Please note that all values here are machine-learned estimates of the indicated method's results, not actual calculations or measurements. Some random noise has been added.

The relaxed work of separation that ML-predicted r2SCAN assigns to Be(0001) in contact with rutile-type MgF2(101) across an interface containing 1.1e15 atoms/cm² of Zr (remark: not checked against measurements) is about 0.9 J/m2.
With exchange and correlation described by ML-predicted r2SCAN, the relaxed interfacial work of separation for the Al(001)/B-ended aluminium diboride-type AlB2(0001) interface after the addition of an amount of O equivalent to 0.55 ML (remark: not checked against measurements) is 1.4 J/m².
Property: relaxed separation work (lower of the values for leaving the impurity on the film or on the substrate); system: the Zn(0001)-on-rhombohedral trifluoride-type AlF3(11-20) interface carrying S at an areal density of 13.7 nm^-2 (remark: this method failed a lab check: a work of adhesion's change between two substrates); ML-predicted r2SCAN+rVV10 value: about 0.1 J/m2.
We consider the Ag(111)-on-Zr-ended ZrB2(0001) (aluminium diboride structure) interface carrying a sheet density of 8.2e14 S atoms per cm² (remark: this method has passed no lab check, and failed one on pairs that react), for which the ML-predicted r2SCAN+rVV10 interfacial work of separation is about 1.08 J/m2.
Note that the ML-predicted r2SCAN+rVV10 impurity-modified work of separation for Sn(100) on SnO2(101) (rutile structure) with F impurities at 7.4e14 cm⁻² trapped beneath the film (remark: this method failed a lab check: a work of adhesion's change between two substrates) is 1.99 J/m².
Note that the ML-predicted r2SCAN impurity-modified work of separation for the interface between Zn(0001) and W-ended tungsten carbide-type WC(0001) containing Zr at a dose of 7.8e14 cm^-2 (remark: not checked against measurements) is 2.64 J/m².
ML-predicted r2SCAN | MoSi-ended A15-type Mo3Si(001) covered first with H at a dose of 6.3e14 cm^-2 and then with Cu(111) (remark: not checked against measurements) | relaxed work of separation (impurity left on the energetically preferred surface) | about 2.0 J/m2
Note on Ag(111) bonded to pseudobrookite-type Ta3N5(110) with B at an areal density of 12.5 nm^-2 in between (remark: this method failed its lab check): relaxed work of separation with ML-predicted r2SCAN+rVV10 is 1.38 J/m2.
